Surrogate-model predictions for real and hypothetical materials (not simulated directly).

1. Au(111) on La2SiO5(−101) (X1 oxyorthosilicate structure): ML-r²SCAN+rVV10 (remark: this method failed a lab check) work of separation W_sep 0.73 J/m^2
2. TiN(001) coating on VB(111): ML-r²SCAN+rVV10 (remark: this method failed a lab check) work of separation W_sep 2.51 J/m^2